# Values estimated by a neural network for known or invented materials

[ML-r2SCAN meta-GGA] NdRh2As2 (space group I4/mmm): Debye temperature = 289 K
[ML-r2SCAN+rVV10] CsNb2Br3O6 (space group Pnma): Debye temperature = 237 K
[ML-r2SCAN meta-GGA] Li10FeSi7Rh (space group I4/mmm): Debye temperature = 603 K
[ML-r2SCAN meta-GGA] BaLaGa2Ge2 (space group P63/mmc): Debye temperature = 304 K
[ML-r2SCAN meta-GGA] HfNi6As3P (space group P-6m2): Debye temperature = 347 K
[ML-r2SCAN meta-GGA] CaAl3(FeO3)4 (space group R32): Debye temperature = 723 K
[ML-r2SCAN meta-GGA] Ba2InAlO5 (space group Cmc21): Debye temperature = 329 K
[ML-r2SCAN+U] Mg2CrTa2O8 (space group P-1): Debye temperature = 442 K
[ML-r2SCAN meta-GGA] Mn5Ga2Ni3Pb2O21 (space group Pbam): Debye temperature = 571 K
[ML-r2SCAN meta-GGA] Ti2GeRh9 (space group P4/mmm): Debye temperature = 475 K
[ML-r2SCAN+rVV10] C16H22O14P4La2 (space group P-1): Debye temperature = 382 K
[ML-r2SCAN meta-GGA] Cu2GaGe (space group P21): Debye temperature = 301 K